Neural-network predictions for known or invented materials (not calculations)

We ran ML-r2SCAN+rVV10 on C<sub>2</sub>CaLi<sub>2</sub>O<sub>6</sub> (R-3) and found that its predicted E<sub>gap</sub> is 5.63 eV.

When a Ru contact to AlP(001) is calculated with ML-DFT-r2SCAN, the interfacial energy is 1.23 J m-2.

We ran ML-DFT-r2SCAN on Ba<sub>2</sub>F<sub>2</sub>Mn<sub>2</sub>OSe<sub>2</sub> (I4/mmm) (at 300 K) and found that its κ<sub>L</sub> (isotopically pure) is 2.22 W/m-K.

We ran ML-DFT-r2SCAN on GaLi<sub>6</sub>O<sub>6</sub>Y (R-3) (remark: without LO-TO splitting) and found that its highest optical phonon frequency at Γ is 666 1/cm.